La₂Sr₃GaAl₅ (P-6m2, no. 187) was studied in ML-DFT-r2SCAN, where its hydrostatic bulk modulus equals 43 GPa.
Within ML-r2SCAN+rVV10, MnZrSe₃ (P2₁/m, no. 11) (temp. 300 K) is found to have a frequency below which heat is carried (50%) of 42.0 cm-1.